compound  theory  remark  conduction band offset (In0.4375Ga0.5625P relative to GaSb) [eV]
GaSb/In0.4375Ga0.5625P heterostructure, pseudomorphic on GaSb(001)  ML-HSE06+SOC  this method failed a lab check  -0.42